| Formula | Symmetry | Case | Method | Remark | Result |
|---|---|---|---|---|---|
| Au13 Zn3 | No. 38 | - | ML-r2SCAN | - | ħω_p 7.02 eV |
| Ga2 Y5 | No. 87 | neutral Ga vacancy, at the Ga-rich extreme | ML-r2SCAN+rVV10 | - | E<sub>f</sub> 2.78 eV |
| C1 La2 | No. 166 | (01-18) facet | ML-r2SCAN | - | electron work function 2.40 eV |
| rhombohedral RbSmS<sub>2</sub>(10-14) on tetragonal CdSiAs<sub>2</sub>(101) | - | - | ML-r2SCAN+rVV10 with HSE06 band edges | 4f levels left out | E<sub>v</sub>(RbSmS<sub>2</sub>) - E<sub>v</sub>(CdSiAs<sub>2</sub>) -1.20 eV |
| As1 O2 Rh1 | No. 61 | - | ML-r2SCAN | - | clamped-ion dielectric permittivity ε(∞) 9.4 |
| Mg3 Nb1 | No. 139 | - | ML-r2SCAN | - | resistivity ρ at 300 K 19.4 uOhm cm |
| Hg3 O18 Te3 Ti2 V1 | No. 3 | - | ML-r2SCAN | - | formation energy from the elements -1.57 eV atom⁻¹ |
| La2MgSnO6 | P21/c | - | ML-r2SCAN | - | effective mass of holes 2.57 m0 |
| Mg4 S1 Te3 | No. 31 | - | ML-r2SCAN and r2SCAN+rVV10 | - | ε<sub>s</sub> 7.3 |
| Na4CrRh3S8 | R-3m | - | ML-r2SCAN | - | ε<sub>∞</sub> (r2SCAN) 8.3 |
| GaAs/Al<sub>0.1875</sub>Ga<sub>0.8125</sub>As interface, pseudomorphic on In<sub>0.375</sub>Al<sub>0.625</sub>As(001) | - | - | ML-HSE06 + SOC | this method failed a lab check | E<sub>v</sub>(GaAs) - E<sub>v</sub>(Al<sub>0.1875</sub>Ga<sub>0.8125</sub>As) 0.11 eV |
| Ba1 Ni1 S4 Sc2 | No. 63 | - | ML-r2SCAN+rVV10 | - | isotopically pure average lattice thermal conductivity at 300 K (r2SCAN, BTE) 4.1 W m⁻¹ K⁻¹ |